Values estimated by a neural network:

We ran ML-r2SCAN meta-GGA on manganese germanide (MnGe₈) (I4/mmm) and found that its bulk modulus is 69 GPa.
We ran ML-r2SCAN meta-GGA on Sr₃Tb₆Te₄S₈ (Pnma) and found that its electronic permittivity by r2SCAN is 6.76.
We ran ML-HSE06 on a learned potential's paths on manganese vacancy (V_{Mn}) diffusion in NdMnSbO (P4/nmm) (ion charge: 2, path: the easiest) and found that its migration barrier is 0.97 eV.
When body-centered cubic arsenic is calculated with ML-r2SCAN meta-GGA, the predicted band gap is 0.00 eV.
When CsUO3Br (P21/m) (at 300 K) is calculated with ML-r2SCAN meta-GGA, the isotopically pure lattice thermal conductivity is 0.84 W/(m K).
We ran ML-HSE06 hybrid DFT on the (010) surface plane of yttrium molybdenum oxide (Y₂MoO₆) (P2₁2₁2₁) (from the bulk band edges) and found that its ionization energy is 8.21 eV.
We ran ML-r2SCAN meta-GGA on nickel gold scandium sulfide (NiAuScS₃) (P2₁/m) and found that its formation energy is -0.97 eV per atom.
When the (210) surface plane of Ca-Pd-Al compound CaPdAl₃ (Pm3̄n) is calculated with ML-r2SCAN meta-GGA, the surface energy is 1.20 J/m².
We ran an ML model of a learned potential on melt-quenched amorphous Si-Sc-O-N (cation ratio Si:Sc = 79:21, N/(N+O) = 0.1) and found that its density is 2.55 g/cm³.
We ran ML-r2SCAN meta-GGA on a single Pt ↔ Pd site swap in platinum palladium phosphide (PtPd₅P) (P4/mmm) (charge: 0) and found that its energy to exchange two nearby atoms is 0.42 eV.
When Hf5Si3 on diamond(001) is calculated with ML-r2SCAN with HSE06 band edges (remark: this method failed a lab check), the electron barrier is 3.96 eV.
We ran ML-r2SCANh on barium tin oxide (BaSn₂O₃) (Pnna) (remark: without LO-TO splitting) and found that its highest zone-center phonon is 644 cm⁻¹.